Estimates, from a fitted model

# ML-estimated work function φ [eV]; ML-estimated energy of formation [eV/atom]
TlBi0.92Sb0.08Te2: 4.77 -0.25
Ca3GeI2: 3.56 -1.40
CH6NGeBr3: 4.78 -0.43
RbMn2O4: 3.65 -2.03
NbSe: 4.39 -0.78
RbScWCl10: 5.53 -1.61
Si18Cl19: 4.78 -0.82
Zn(NH3)2I2: 4.86 -0.50
Se0.1S0.9: 5.13 -0.02
Ba0.43Sr0.57TiO3: 4.31 -3.45
In3Fe4PdO11: 4.98 -1.67
Cr0.4Sb0.6: 4.58 -0.11
Sb12Mo [I4/mmm]: 4.61 0.00
GaAsS4: 5.40 -0.42
Na0.02Li0.98AlSi2O6: 5.13 -3.18
RbAsSe3: 4.58 -0.56